Machine-learning estimates, not calculations

F4̄3m AlAs (111)A/F4̄3m GaAs (111)B; ML-predicted r²SCAN+rVV10; work of separation: 2.44 J/m²